Machine-learning estimates for real and hypothetical materials:

At the ML-r2SCAN+rVV10 level, monoclinic ordered Bi<sub>2</sub>Se<sub>2.5</sub>S<sub>0.5</sub> (P2<sub>1</sub>/m) shows a m*<sub>DOS</sub>,h of 1.67 m0.

According to ML-r2SCAN, triclinic AgCr<sub>5</sub>Cs<sub>2</sub>Se<sub>8</sub>Te (P-1) has a m*<sub>DOS</sub>,h of 1.81 m0.

At the ML-r2SCAN+rVV10 level, monoclinic scandium aluminum bromide (ScAlBr<sub>6</sub>) (C2) shows a m*<sub>DOS</sub>,h of 2.95 m0.

At the ML-HSE06 + spin-orbit coupling level, Ag2HgGeSSe3 (Cm) shows a m*<sub>DOS</sub>,h of 0.82 m0.

At the ML-r2SCAN+rVV10 level, orthorhombic C<sub>2</sub>IrN<sub>4</sub>Se<sub>2</sub> (P2<sub>1</sub>2<sub>1</sub>2) shows a m*<sub>DOS</sub>,h of 3.68 m0.

According to ML-r2SCAN, orthorhombic lithium strontium scandium sulfide (LiSrScS<sub>3</sub>) (Pnma) has a m*<sub>DOS</sub>,h of 1.24 m0.

According to ML-r2SCAN, monoclinic sodium neptunium nitride (NaNpN<sub>2</sub>) (C2/m) has a m*<sub>DOS</sub>,h of 7.8 m0.

At the ML-r2SCAN+rVV10 level, orthorhombic bismuth aluminum telluride (BiAlTe<sub>3</sub>) (Ama2) shows a m*<sub>DOS</sub>,h of 1.59 m0.

At the ML-r2SCAN+rVV10 level, monoclinic B<sub>2</sub>C<sub>17</sub>F<sub>18</sub>O (P2<sub>1</sub>) shows a m*<sub>DOS</sub>,h of 10.2 m0.

At the ML-r2SCAN level, monoclinic Bi<sub>2</sub>O<sub>3</sub>Se<sub>9</sub>Si<sub>4</sub>Tl<sub>2</sub> (C2) shows a m*<sub>DOS</sub>,h of 2.15 m0.

At the ML-r2SCAN+rVV10 level, rhombohedral CrF<sub>3</sub>K<sub>3</sub>O<sub>3</sub> (R3) shows a m*<sub>DOS</sub>,h of 29.2 m0.

According to ML-r2SCAN+U, MnSr2F11 (C2) has a m*<sub>DOS</sub>,h of 9.9 m0.

At the ML-r2SCAN+U level, monoclinic sodium magnesium nickel oxide (Na<sub>3</sub>MgNi<sub>2</sub>O<sub>6</sub>) (C2/m) shows a m*<sub>DOS</sub>,h of 5.8 m0.

At the ML-r2SCAN level, YGaO2S (P21/m) shows a m*<sub>DOS</sub>,h of 2.40 m0.

According to ML-r2SCAN, monoclinic CoH<sub>6</sub>C<sub>4</sub>O<sub>6</sub> (P2<sub>1</sub>/c) has a m*<sub>DOS</sub>,h of 11.4 m0.

At the ML-r2SCAN level, triclinic Ge<sub>9</sub>N<sub>16</sub>PmReSr (P1) shows a m*<sub>DOS</sub>,h of 7.0 m0.

According to ML-r2SCAN, monoclinic lanthanum gadolinium scandium oxide (La<sub>3</sub>Gd<sub>2</sub>Sc<sub>3</sub>O<sub>12</sub>) (C2/c) has a m*<sub>DOS</sub>,h of 4.2 m0.

At the ML-r2SCAN+U level, trigonal cobalt oxide (Co<sub>8</sub>O<sub>21</sub>) (P3<sub>1</sub>21) shows a m*<sub>DOS</sub>,h of 10.6 m0.

According to ML-r2SCAN, cubic barium hafnium technetium oxide (Ba<sub>2</sub>HfTcO<sub>6</sub>) (Fm-3m) has a m*<sub>DOS</sub>,h of 3.12 m0.

At the ML-r2SCAN+rVV10 level, triclinic Br<sub>3</sub>F<sub>3</sub>K<sub>4</sub>Na<sub>4</sub>O (P1) shows a m*<sub>DOS</sub>,h of 15.5 m0.

According to ML-r2SCAN+rVV10, triclinic BaF<sub>8</sub>O<sub>2</sub>V<sub>2</sub> (P-1) has a m*<sub>DOS</sub>,h of 13.3 m0.

At the ML-r2SCAN+rVV10 level, monoclinic rubidium sodium gold phosphide (RbNa<sub>2</sub>Au<sub>3</sub>P<sub>2</sub>) (C2/m) shows a m*<sub>DOS</sub>,h of 1.07 m0.

At the ML-r2SCAN+U level, monoclinic Ba<sub>2</sub>ClF<sub>7</sub>MnNi (P2<sub>1</sub>/m) shows a m*<sub>DOS</sub>,h of 11.0 m0.

According to ML-r2SCAN+U, Zn2CdO3 (Cc) has a m*<sub>DOS</sub>,h of 2.74 m0.

At the ML-r2SCAN+rVV10 level, orthorhombic potassium cobalt selenide (K<sub>2</sub>CoSe<sub>2</sub>) (Ibam) shows a m*<sub>DOS</sub>,h of 7.9 m0.

At the ML-r2SCAN+rVV10 level, orthorhombic ClH<sub>2</sub>MgN (Pmma) shows a m*<sub>DOS</sub>,h of 3.13 m0.

According to ML-r2SCAN, monoclinic CaCo<sub>2</sub>Li<sub>2</sub>O<sub>6</sub>Se<sub>3</sub> (Cc) has a m*<sub>DOS</sub>,h of 5.9 m0.

According to ML-r2SCAN+rVV10, tetragonal magnesium molybdenum tin antimonide (Mg<sub>7</sub>MoSn<sub>8</sub>Sb<sub>16</sub>) (P-4) has a m*<sub>DOS</sub>,h of 1.58 m0.

At the ML-r2SCAN+rVV10 level, monoclinic barium copper thorium selenide (Ba<sub>2</sub>Cu<sub>2</sub>ThSe<sub>5</sub>) (C2/m) shows a m*<sub>DOS</sub>,h of 1.39 m0.

According to ML-r2SCAN+rVV10, orthorhombic Cd<sub>2</sub>HgSeTe<sub>2</sub> (Cmc2<sub>1</sub>) has a m*<sub>DOS</sub>,h of 1.09 m0.

At the ML-r2SCAN+rVV10 level, Cd3AsCl3 (I-4) shows a m*<sub>DOS</sub>,h of 4.0 m0.

According to ML-r2SCAN+rVV10, monoclinic Cl<sub>2</sub>H<sub>4</sub>MnN<sub>2</sub>P<sub>6</sub> (P2<sub>1</sub>/c) has a m*<sub>DOS</sub>,h of 9.0 m0.